| Compound | Symmetry | Method | Estimated smallest valence-to-conduction band separation at the same k-point [eV] |
|---|---|---|---|
| Hf2GeO6 | P42/mnm | ML-r2SCAN+U+rVV10 | 3.84 |
| BaFe3V2O8(OH)2 | R-3m | ML-HSE06 | 2.64 |
| C24H28Cl4O14 | P1 | ML-r2SCAN+rVV10 | 3.71 |
| RbSnF3 | Pnma | ML-HSE06 | 4.72 |
| MnHfS3 | P21/m | ML-HSE06 | 1.62 |
| RbMnIO6 | P312 | ML-r2SCAN | 2.64 |
| Cr3P6O6N8 | P-3 | ML-r2SCAN | 1.60 |
| Rb2SiO(As2O7) | P212121 | ML-HSE06 | 5.59 |
| ZrCo2O5 | C2/m | ML-r2SCAN | 0.86 |
| Ga20Sb9As3Se12 | P3 | ML-r2SCAN+rVV10 | 0.65 |
| RbH2SI | Pmma | ML-HSE06+D3 | 4.86 |
| LaYZr2O7 | Imma | ML-r2SCAN | 4.16 |